Li2Hf2MgN4 (P-3m1); ML-DFT (r2SCAN); electron mass m* in the basal (ab) plane 0.41 m_0
Li$_2$SnH$_6$ (P4$_2$/mnm); ML-DFT (r2SCAN); electron mass m* in the basal (ab) plane 0.43 m_0
AgCl6IrRb2 (R-3); ML-r²SCAN+rVV10; electron mass m* in the basal (ab) plane 0.53 m_0
Cd7SrTi8O24 (I4mm); ML-DFT (r2SCAN); electron mass m* in the basal (ab) plane 0.61 m_0